Crystal & Symmetry & Case & Functional & Remark & Result \\
\hline
intermetallic CaNd & P4/mbm & - & ML-DFT (r2SCAN) & - & bulk modulus 23.4 GPa \\
P4/mmm MnPd(101) on C2/c Ta2O5(100) & - & - & ML-r2SCAN+rVV10 with HSE06 band edges & this method failed a lab check & electron barrier 0.67 eV \\
iron on diamond(111) & - & - & ML-DFT (r2SCAN) & - & interface energy 5.07 J/m² \\
Ce2Sm6PaS14 & Immm & (112) surface & ML-DFT (r2SCAN) & - & surface energy 0.70 J/m2 \\